ML estimates for possibly hypothetical materials:

According to ML-r2SCAN meta-GGA, monoclinic Cs₄Cd₃Zn₃Ge₂Se₁₂ (space group C2/c) has a cohesion energy of 2.9 eV per atom.
According to ML-r2SCAN meta-GGA, monoclinic CaPtO₂ (space group P2₁/m) has a cohesion energy of 5.2 eV per atom.
At the ML-r2SCAN meta-GGA level, monoclinic CaSbF₅ (space group Cc) shows a cohesion energy of 4.5 eV per atom.
At the ML-r²SCAN+rVV10 level, monoclinic CsPaBr₃Cl₃ (space group C2/m) shows a cohesion energy of 4.1 eV per atom.
According to ML-r²SCAN+rVV10, monoclinic KGa₃Cl₈ (space group P2/c) has a cohesion energy of 3.2 eV per atom.
At the ML-r2SCAN meta-GGA level, monoclinic Na₂PdRh₂O₆ (space group C2/m) shows a cohesion energy of 4.2 eV per atom.
At the ML-r2SCAN meta-GGA level, trigonal EuCaNi₂P₂ (space group P3̄m1) shows a cohesion energy of 4.4 eV per atom.
At the ML-r2SCAN meta-GGA level, rhombohedral RhCo(BO₃)₂ (space group R3̄) shows a cohesion energy of 5.8 eV per atom.
According to ML-r2SCAN meta-GGA, monoclinic V₅Ni (space group C2/m) has a cohesion energy of 4.8 eV per atom.
According to ML-r2SCAN meta-GGA, Pr2Dy8ZnCd2Cu5 (space group Cmcm) has a cohesion energy of 3.8 eV per atom.
According to ML-r2SCAN meta-GGA, tetragonal CePt₁₂ (space group I4/mmm) has a cohesion energy of 5.9 eV per atom.
At the ML-r2SCAN meta-GGA level, monoclinic ZrTa₁₁Al₂₄ (space group C2) shows a cohesion energy of 5.4 eV per atom.
At the ML-r²SCAN+rVV10 level, tetragonal MgCd₇Te₁₆ (space group P4̄) shows a cohesion energy of 2.5 eV per atom.
According to ML-r2SCAN meta-GGA, Th3MoN6 (space group Cmc21) has a cohesion energy of 6.8 eV per atom.
According to ML-r2SCAN meta-GGA, tetragonal TiPd₂Zn₃ (space group P4/mmm) has a cohesion energy of 3.3 eV per atom.
According to ML-r²SCAN+rVV10, Pb5LaSn4O14 (space group P4/mbm) has a cohesion energy of 4.9 eV per atom.
At the ML-r2SCAN meta-GGA level, tetragonal AgCrBi₆ (space group P4/mmm) shows a cohesion energy of 2.4 eV per atom.
According to ML-r2SCAN meta-GGA, O2MoRh (space group P4/mmm) has a cohesion energy of 5.3 eV per atom.
At the ML-r2SCAN meta-GGA level, TlSrNbO4 (space group R-3m) shows a cohesion energy of 5.7 eV per atom.
At the ML-r²SCAN+rVV10 level, triclinic C₁₈H₁₈Rh₄O₆ (space group P1) shows a cohesion energy of 5.0 eV per atom.
At the ML-r2SCAN meta-GGA level, cubic Li₂Rh₂O₇ (space group Fd3̄m) shows a cohesion energy of 4.1 eV per atom.
According to ML-r2SCAN meta-GGA, Zr14C10O2N3 (space group P-3m1) has a cohesion energy of 7.5 eV per atom.
According to ML-r²SCAN+rVV10, NaAg7Cd4Sn4Te8Se8 (space group P1) has a cohesion energy of 3.0 eV per atom.
At the ML-r2SCAN meta-GGA level, tetragonal TiPt₅Zn₂ (space group P4/mmm) shows a cohesion energy of 5.3 eV per atom.